Na2Ca2Si3 (space group Cmcm), (130) surface / ML-DFT (r2SCAN) / work function 2.84 eV